Surrogate-model predictions for possibly hypothetical materials (not simulated directly)

[ML-r2SCAN] SrRuPd2Sc4 (#166): interband ε2 at 1 eV = 30.5
[ML-r²SCAN+rVV10 shifted to the HSE06 gap] BaSrAgBi (#216): coefficient of direct absorption for 589 nm light = 52.6 per μm
[ML-r2SCAN] PtAl2 (I41/amd): width of the hyperbolic frequency range = 0.000 eV
[ML-r2SCAN] Zr3PtS (Cmcm): smallest intraband plasma frequency = 2.44 eV
[ML-r2SCAN] TmPd2Si2 (#139): bulk modulus B = 146 GPa
[ML-r2SCAN] Ti2InCoSn3Au6 (#10): ρ = 11.8 g/cm3
[ML-r2SCAN] Ti4MnSb4Ir3 (Pccn), at 300 K: percentage share of four-phonon interactions in the scattering of heat-conducting phonons = 4.07
[ML-r2SCAN] Ti2Be2Cu2ZnAl (#115): unscreened Drude ħω_p = 4.01 eV
[ML-r2SCAN] SrCo4Ga8 (#139): real relative permittivity (n² − k²) at 633 nm = 3.1
[ML-r²SCAN shifted to the HSE06 gap + spin-orbit coupling] Sn2Cr(PO4)(P2O7) (#14): index of refraction at 589 nm = 1.86
[ML-r2SCAN] Ba2Hf7O16 (#148): RI = 2.09
[ML-r²SCAN + spin-orbit coupling] Rb2TlSb (Fm-3m): CB spin-splitting coefficient α = 0.0000 eV Å
[ML-r2SCAN] LaCuAuB2 (#119): DOS at the Fermi level (SOC included) = 0.447 per eV per atom
[ML-r2SCAN] Ba16Ca7AgAu8 (I4mm): ρ0λ along the best axis = 40.5 ×10⁻¹⁶ Ω m²
[ML-r²SCAN+rVV10] ZrIn5Bi3S2 (#44): atomic volume = 28.1 Å3/atom
[ML-r2SCAN] Sr3Fe2C6 (P63/m): cohesive energy (E_coh) = 5.55 eV atom⁻¹
[ML-r2SCAN] CuNiPdAu (#119): bulk modulus B = 171 GPa
[ML-r²SCAN+rVV10] C7H5MnNO5 (P21/c): separation between the lowest conduction band and the next one of the same spin = 0.00 eV
[ML-r²SCAN+U] manganese(IV) carbonate (#14), at 300 K: c-axis lattice thermal conductivity = 9.8 W/(m·K)
[ML-r2SCAN] MnO3 (Fm-3m): magnitude of the spin polarization at the Fermi level = 23.0 %
[ML-r2SCAN] Ba4Al6O13(4 1 1) (#217): estimated electronic band gap of the surface = 2.17 eV
[ML-r2SCAN] Sc2(CN2)3 (R-3c), at 300 K: median vg of heat-carrying phonons = 3.38 km/s
[ML-r2SCAN] Cu2NiBaO4 (#10): modulus of elasticity in tension = 94 GPa
[ML-r2SCAN] Ca3ZnAl3Si2 (#189): transverse sound velocity = 4.02 km/s
[ML-r2SCAN] Nb3CoPd2 (#156): interband ε2 at 2 eV = 26.0
[ML-r2SCAN] CoAu7In2Bi2 (#12): estimated Eg^SOC = 0.00 eV
[ML-r2SCAN] NiIrAs6(0 0 1) (#12): azimuthally averaged tensile surface stress = 0.69 N/m
[ML-r2SCAN] Pt3HfZn5 (#15): interband ε2 at 0.5 eV = 82
[ML-r2SCAN] Ca2TiO4 (Fd-3m), at 300 K: lattice contribution to the thermal conductivity = 12.4 W/(m·K)
[ML-r2SCAN] Ba6SrCa5 (#12): interband ε2 at 1 eV = 24.1
[ML-r²SCAN+U] Ba3Cr2Ge4O14 (#5): energy separation to the next valence band of the same spin = 0.030 eV
[ML-r2SCAN] NiPdBi2 (#164): elastic modulus c12 = 83 GPa